Machine-learning estimates, not calculations

Q: What does ML-predicted HSE06 give for As on B's site next to In on B's site in cubic BN (remark: shallow levels aren't counted)?
A: The position of the +2/0 level above the VBM is 3.62 eV.

Q: What does surrogate HSE06 give for the 1NN complex of the Lu-on-Hf substitution with O at an interstitial site in monoclinic HfO2 (remark: shallow levels aren't counted)?
A: The location of ε(+2/+1) above the valence band edge is 0.26 eV.

Q: What does ML-HSE06 give for the nearest-neighbour configuration of substitutional Al on the Ga site and the Nb-on-Ga substitution in β-Ga2O3 (remark: shallow levels aren't counted)?
A: The thermodynamic +1/0 level above the valence band is 3.61 eV.

Q: What does ML-predicted HSE06 give for Pd at a site normally held by C with Ni at an interstitial site as its nearest neighbour in C (space group Fd-3m) (remark: shallow levels aren't counted)?
A: The +2/+1 level, VBM-referenced is 0 eV.

Task: estimate the ML-estimated HSE06 result for a single N vacancy as a nearest neighbour of the Na_Al substitutional defect in wurtzite AlN (remark: shallow levels aren't counted).
Answer: +2/+1 level relative to the VBM 0.43 eV

Q: What does ML-predicted HSE06 give for Bi on Ge's site next to Te on Ge's site in alpha-Ge (remark: shallow levels aren't counted)?
A: The ε(+3/+1) − E_V is 0.24 eV.

Task: estimate the ML-predicted HSE06 result for the nearest-neighbour pair of the Cr-on-Si substitution and substitutional P on the Si site in 3C-SiC (remark: shallow levels aren't counted).
Answer: +2/+1 charge-state transition energy above the VBM 0.18 eV

Task: estimate the surrogate HSE06 result for Mn substituting for Ga paired with a missing As atom in zinc-blende GaAs (space group F-43m) (remark: shallow levels aren't counted).
Answer: 0/-1 level relative to the VBM 0.88 eV

Q: What does surrogate HSE06 give for a complex of a Ga_O substitution and a H_i interstitial in HfZrO4 (space group Pc) (an ordered alloy) (remark: shallow levels aren't counted)?
A: The location of ε(+6/+4) above the valence band edge is 2.02 eV.

Q: What does ML-HSE06 give for a complex of a single In atom replacing W and Mg on the W sublattice at nearest-neighbour separation in tungstenite (WS2) (space group P63/mmc) (remark: shallow levels aren't counted)?
A: The -2/-3 level, VBM-referenced is 1.21 eV.

Task: estimate the ML-predicted HSE06 result for La at a site normally held by Sc paired with a vacant Sc site at nearest-neighbour distance in bixbyite Sc2O3 (remark: shallow levels aren't counted).
Answer: E(0/-1) − E_VBM 1.83 eV

Q: What does estimated HSE06 give for Cr at an interstitial site as a nearest neighbour of one As atom in place of a host Al atom in α-Al2O3 (remark: shallow levels aren't counted)?
A: The energy of the -1/-2 transition above the valence band top is 6.28 eV.